{"compound": "CaIr5", "space_group": "P6/mmm", "system": "Ca and Ir on each other's sites, charge: 0", "method": "ML-r2SCAN", "energy cost of swapping two nearby atoms [eV]": 3.41}
{"compound": "MoRuS4", "space_group": "P-6m2", "system": "single Mo ↔ Ru site swap, charge: 0", "method": "ML-r2SCAN+rVV10", "energy cost of swapping two nearby atoms [eV]": 0.03}
{"compound": "SnNb3", "space_group": "Pm-3n", "system": "single Nb ↔ Sn site swap, charge: 0", "method": "ML-r2SCAN", "energy cost of swapping two nearby atoms [eV]": 0.61}
{"compound": "Hf44YB90", "space_group": "Cmmm", "system": "single Y ↔ B site swap, charge: 0", "method": "ML-r2SCAN", "energy cost of swapping two nearby atoms [eV]": 7.79}
{"compound": "Rh5Bi4InBa6", "space_group": "F-43m", "system": "single Bi ↔ Rh site swap, charge: 0", "method": "ML-r2SCAN", "energy cost of swapping two nearby atoms [eV]": 1.75}
{"compound": "Y2FeRh4Ge3", "space_group": "P-4m2", "system": "Fe and Ge on each other's sites, charge: 0", "method": "ML-r2SCAN", "energy cost of swapping two nearby atoms [eV]": 0.62}
{"compound": "Ta2Nb5W5", "space_group": "C2/m", "system": "W and Nb on each other's sites, charge: 0", "method": "ML-r2SCAN", "energy cost of swapping two nearby atoms [eV]": -0.13}
{"compound": "PtCa2O4", "space_group": "P2_1/c", "system": "single Ca ↔ Pt site swap, charge: 0", "method": "ML-r2SCAN", "energy cost of swapping two nearby atoms [eV]": 2.69}
{"compound": "Al3Sr5Ge11", "space_group": "P-43n", "system": "single Al ↔ Ge site swap, charge: 0", "method": "ML-r2SCAN", "energy cost of swapping two nearby atoms [eV]": 0.49}
{"compound": "Bi3Sc5Th3As4", "space_group": "Pnma", "system": "single As ↔ Th site swap, charge: 0", "method": "ML-r2SCAN+rVV10", "energy cost of swapping two nearby atoms [eV]": 4.24}
{"compound": "Ir2SrSb9", "space_group": "P6/mmm", "system": "single Sb ↔ Ir site swap, charge: 0", "method": "ML-r2SCAN", "energy cost of swapping two nearby atoms [eV]": 2.95}
{"compound": "SnC2N4", "space_group": "Pn-3m", "system": "single C ↔ N site swap, charge: 0", "method": "ML-r2SCAN", "energy cost of swapping two nearby atoms [eV]": 2.45}
{"compound": "SnLa3", "space_group": "Pm-3m", "system": "single La ↔ Sn site swap, charge: 0", "method": "ML-r2SCAN", "energy cost of swapping two nearby atoms [eV]": 1.53}
{"compound": "BaSrZrTi2O8", "space_group": "C2", "system": "Ba and Ti on each other's sites, charge: 0", "method": "ML-r2SCAN", "energy cost of swapping two nearby atoms [eV]": 5.18}
{"compound": "VNp4PdS8", "space_group": "I-4", "system": "single Np ↔ V site swap, charge: 0", "method": "ML-r2SCAN", "energy cost of swapping two nearby atoms [eV]": 0.96}
{"compound": "Ir2LaP2", "space_group": "I4/mmm", "system": "single Ir ↔ La site swap, charge: 0", "method": "ML-r2SCAN", "energy cost of swapping two nearby atoms [eV]": 5.75}
{"compound": "CaMnZnP2", "space_group": "P2/m", "system": "Zn and Mn on each other's sites, charge: 0", "method": "ML-r2SCAN", "energy cost of swapping two nearby atoms [eV]": 0.51}
{"compound": "GaAg6Ca2", "space_group": "R-3m", "system": "single Ag ↔ Ca site swap, charge: 0", "method": "ML-r2SCAN", "energy cost of swapping two nearby atoms [eV]": 1.20}
{"compound": "K2Er2B2Te4SO22", "space_group": "P212121", "system": "B and K on each other's sites, charge: 0", "method": "ML-r2SCAN", "energy cost of swapping two nearby atoms [eV]": 4.73}
{"compound": "TiRbIO6", "space_group": "P312", "system": "single Rb ↔ Ti site swap, charge: 0", "method": "ML-r2SCAN", "energy cost of swapping two nearby atoms [eV]": 5.03}
{"compound": "CuAc2SbSe5", "space_group": "Pnma", "system": "single Sb ↔ Cu site swap, charge: 0", "method": "ML-r2SCAN+rVV10", "energy cost of swapping two nearby atoms [eV]": 1.73}
{"compound": "Co21Ge2B6", "space_group": "Fm-3m", "system": "single Ge ↔ Co site swap, charge: 0", "method": "ML-r2SCAN", "energy cost of swapping two nearby atoms [eV]": 0.81}
{"compound": "Ti6O11(OH)2", "space_group": "C2/m", "system": "Ti and H on each other's sites, charge: 0", "method": "ML-r2SCAN", "energy cost of swapping two nearby atoms [eV]": 1.81}
{"compound": "Sn2GaPtBa", "space_group": "P4/nmm", "system": "single Pt ↔ Ga site swap, charge: 0", "method": "ML-r2SCAN", "energy cost of swapping two nearby atoms [eV]": 0.71}
{"compound": "ScLaO3", "space_group": "Pnma", "system": "single Sc ↔ La site swap, charge: 0", "method": "ML-r2SCAN+U", "energy cost of swapping two nearby atoms [eV]": 3.30}
{"compound": "WIn2O7", "space_group": "I4/m", "system": "single In ↔ W site swap, charge: 0", "method": "ML-r2SCAN", "energy cost of swapping two nearby atoms [eV]": 2.35}
{"compound": "GaAgO2", "space_group": "R-3m", "system": "single Ag ↔ Ga site swap, charge: 0", "method": "ML-r2SCAN", "energy cost of swapping two nearby atoms [eV]": 5.61}
{"compound": "Cr2AgS4", "space_group": "Fd-3m", "system": "single Ag ↔ Cr site swap, charge: 0", "method": "ML-r2SCAN", "energy cost of swapping two nearby atoms [eV]": 1.45}
{"compound": "Ag6In2Zn27ZrY3", "space_group": "P-4m2", "system": "single Ag ↔ Zn site swap, charge: 0", "method": "ML-r2SCAN", "energy cost of swapping two nearby atoms [eV]": -0.22}
{"compound": "Rh3SnBi", "space_group": "Pnma", "system": "Rh and Bi on each other's sites, charge: 0", "method": "ML-r2SCAN", "energy cost of swapping two nearby atoms [eV]": 2.63}
{"compound": "Tm4ZnAs4S", "space_group": "R3m", "system": "single Tm ↔ Zn site swap, charge: 0", "method": "ML-r2SCAN", "energy cost of swapping two nearby atoms [eV]": 2.22}
{"compound": "ScRhRuSi2", "space_group": "I-4m2", "system": "Ru and Rh on each other's sites, charge: 0", "method": "ML-r2SCAN", "energy cost of swapping two nearby atoms [eV]": 0.04}